ML-r²SCAN gives amorphous AlSiScON (24 at.% Al, 10 at.% Si, 9.6 at.% Sc, 28.2 at.% O and 28.2 at.% N) (remark: a learned potential made the glass) a static dielectric constant of 11.7.

ML-r²SCAN gives amorphous SiLaAlON (26.1 at.% Si, 11.3 at.% La, 1.6 at.% Al, 40.3 at.% O and 20.8 at.% N) (remark: a learned potential made the glass) a static dielectric constant of 12.1.

ML-r²SCAN gives amorphous In38Si37Ge25 oxide (remark: a learned potential made the glass) a static dielectric constant of 8.7.

ML-r²SCAN predicts that amorphous indium tin silicon oxide (Sn/(In+Sn+Si) = 0.27, Si/(In+Sn+Si) = 0.15) (remark: a learned potential made the glass) has a static dielectric constant of 13.9.